ML-r2SCAN with HSE06's shift gives non-crystalline Ta0.46Sb0.08Te0.2Se0.26 (remark: a learned potential made the glass; this method failed a lab check) an estimated Tauc band gap of 1.86 eV.
ML-r2SCAN with HSE06's shift gives non-crystalline aluminum phosphorus oxynitride (P/(Al+P) = 0.49, N/(N+O) = 0.46) (remark: a learned potential made the glass; this method failed a lab check) an estimated Tauc band gap of 5.21 eV.
ML-r2SCAN with HSE06's shift predicts that non-crystalline aluminum hafnium silicon oxynitride (Hf/(Al+Hf+Si) = 0.16, Si/(Al+Hf+Si) = 0.13, N/(N+O) = 0.32) (remark: a learned potential made the glass; this method failed a lab check) has an estimated Tauc band gap of 4.52 eV.
ML-r2SCAN with HSE06's shift gives non-crystalline Si0.55Te0.19Se0.26 (remark: a learned potential made the glass; this method failed a lab check) an estimated Tauc band gap of 1.46 eV.